Properties predicted by machine learning for real and hypothetical materials

ML-HSE06 run on amorphous (SiO2)0.82(MgO)0.18 (remark: a learned potential made the glass) finished: estimated gap with tail states = 5.70 eV
ML-r2SCAN+D3 run on amorphous Ge8As23Se39S30 (remark: a learned potential made the glass) finished: estimated bandgap without tail states = 1.94 eV
ML-HSE06 run on amorphous Ga8Si7Te85 (remark: a learned potential made the glass) finished: estimated bandgap without tail states = 1.26 eV
ML-r²SCAN run on amorphous Si0.51Al0.4La0.09O1.276N0.319 (remark: a learned potential made the glass) finished: estimated gap with tail states = 3.44 eV
ML-HSE06 run on amorphous Te83Sr11Ta6 oxide (remark: a learned potential made the glass) finished: estimated gap with tail states = 3.43 eV
ML-r2SCAN+D3 run on amorphous Si45As17Te38 (remark: a learned potential made the glass) finished: estimated bandgap without tail states = 1.32 eV
ML-r2SCAN+D3 run on amorphous Ti27S73 (remark: a learned potential made the glass) finished: estimated bandgap without tail states = 1.48 eV
ML-r²SCAN run on amorphous Si0.6Mg0.4O1.438N0.108 (remark: a learned potential made the glass) finished: estimated gap with tail states = 3.80 eV